crystal & space group & theory & remark & top optical phonon [cm⁻¹] \\
\hline
PdCrO$_4$ & No. 31 & ML-r2SCAN & without LO-TO splitting & 780 \\
Ba$_5$AlIn$_9$Pd$_3$ & No. 107 & ML-r2SCAN & without LO-TO splitting & 215 \\